# Values estimated by a neural network for materials that may not exist (not first-principles results)

With ML-r2SCAN+rVV10, we obtain for NaLuSe2 (space group R-3m, #166) a longitudinal acoustic velocity of 3.82 km s⁻¹. Calculations on Mg4Ti7MoC4 (space group P63/mmc, #194) with ML-r²SCAN yield a longitudinal acoustic velocity of 7.16 km s⁻¹. Calculations on Mn6Bi7B7S26ClF (space group P21/m, #11) with ML-r2SCAN+U yield a longitudinal acoustic velocity of 3.83 km s⁻¹. Calculations on URuSe5 (space group R-3m, #166) with ML-r2SCAN+rVV10 yield a longitudinal acoustic velocity of 3.09 km s⁻¹. With ML-r²SCAN, we obtain for Zr2Au7 (space group Pnma, #62) a longitudinal acoustic velocity of 3.64 km s⁻¹. Calculations on SrCa2Pd6IrB2 (space group R-3m, #166) with ML-r²SCAN yield a longitudinal acoustic velocity of 4.70 km s⁻¹. With ML-r²SCAN, we obtain for Ti2RhPd9 (space group P4/mmm, #123) a longitudinal acoustic velocity of 5.23 km s⁻¹. Calculations on YNi3B2 (space group P6/mmm, #191) with ML-r²SCAN yield a longitudinal acoustic velocity of 6.73 km s⁻¹. Calculations on Ba6PdAgAu2 (space group R3) with ML-r²SCAN yield a longitudinal acoustic velocity of 2.39 km s⁻¹. Calculations on Rb6Ti2Tl20O29 (space group Pnma, #62) with ML-r²SCAN yield a longitudinal acoustic velocity of 3.24 km s⁻¹. Calculations on Mg2Zn17 (space group R-3m) with ML-r²SCAN yield a longitudinal acoustic velocity of 4.34 km s⁻¹. Calculations on Hf2Pt2In (space group Immm, #71) with ML-r²SCAN yield a longitudinal acoustic velocity of 3.98 km s⁻¹. Calculations on Hf2AuRu3 (space group P-4m2, #115) with ML-r²SCAN yield a longitudinal acoustic velocity of 4.79 km s⁻¹. Calculations on Tb7CoSn3S2Br14 (space group Cm, #8) with ML-r2SCAN+rVV10 yield a longitudinal acoustic velocity of 2.73 km s⁻¹. Calculations on MoIn6 (space group Fm-3m, #225) with ML-r²SCAN yield a longitudinal acoustic velocity of 3.77 km s⁻¹. Calculations on CaAlPdZn (space group Amm2, #38) with ML-r²SCAN yield a longitudinal acoustic velocity of 4.47 km s⁻¹.